Values estimated by a neural network for known or invented materials (not simulated directly):

With ML-HSE06+SOC, we obtain for an InP/AlSb heterostructure, strained to InP0.5Sb0.5 (001) (remark: this method failed a lab check) a ΔE_v (first layer relative to the second layer) of -0.33 eV.
With ML-HSE06+SOC, we obtain for a Zn0.625Mg0.375S0.5625Se0.4375/InxGa1−xAs (x = 0.1875) heterostructure, strained to InP (001) (remark: this method failed a lab check) a ΔE_v (first layer relative to the second layer) of -1.39 eV.
Calculations on an InxAl1−xAs (x = 0.0625)/Zn0.4375Cd0.1875Mg0.375S heterostructure, strained to Ge (110) with ML-HSE06+SOC (remark: this method failed a lab check) yield a ΔE_v (first layer relative to the second layer) of 1.58 eV.
Calculations on an InxAl1−xAs (x = 0.625)/In0.375Al0.625As0.875Sb0.125 heterostructure, strained to GaSb (001) with ML-HSE06+SOC (remark: this method failed a lab check) yield a ΔE_v (first layer relative to the second layer) of -0.07 eV.
With ML-HSE06+SOC, we obtain for an AlP1−xSbx (x = 0.6875)/InxAl1−xAs (x = 0.25) heterostructure, strained to In0.625Al0.375As (001) (remark: this method failed a lab check) a ΔE_v (first layer relative to the second layer) of 0.38 eV.
Calculations on an InP/InxGa1−xAs (x = 0.5625) heterostructure, strained to ZnS0.3125Te0.6875 (001) with ML-HSE06+SOC (remark: this method failed a lab check) yield a ΔE_v (first layer relative to the second layer) of -0.46 eV.
With ML-HSE06+SOC, we obtain for an In0.0625Al0.8125Ga0.125As0.9375Sb0.0625/In0.0625Al0.3125Ga0.625As heterostructure, strained to GaAs0.8125P0.1875 (001) (remark: this method failed a lab check) a ΔE_v (first layer relative to the second layer) of -0.14 eV.
Calculations on an Al0.875Ga0.125As0.1875P0.8125/Al0.1875Ga0.8125As0.1875P0.8125 heterostructure, strained to Al0.875Ga0.125P (001) with ML-HSE06+SOC (remark: this method failed a lab check) yield a ΔE_v (first layer relative to the second layer) of -0.40 eV.
With ML-HSE06+SOC, we obtain for an InxGa1−xP (x = 0.5)/GaP heterostructure, strained to GaP (001) (remark: this method failed a lab check) a ΔE_v (first layer relative to the second layer) of 0.21 eV.
With ML-HSE06+SOC, we obtain for an InxGa1−xP (x = 0.25)/GaAs1−xPx (x = 0.875) heterostructure, strained to GaSb (001) (remark: this method failed a lab check) a ΔE_v (first layer relative to the second layer) of -0.12 eV.
With ML-HSE06+SOC, we obtain for an InxAl1−xP (x = 0.75)/InxAl1−xAs (x = 0.1875) heterostructure, strained to InP (110) (remark: this method failed a lab check) a ΔE_v (first layer relative to the second layer) of -0.19 eV.
With ML-HSE06+SOC, we obtain for an InP/AlxGa1−xSb (x = 0.125) heterostructure, strained to GaSb (110) (remark: this method failed a lab check) a ΔE_v (first layer relative to the second layer) of -0.82 eV.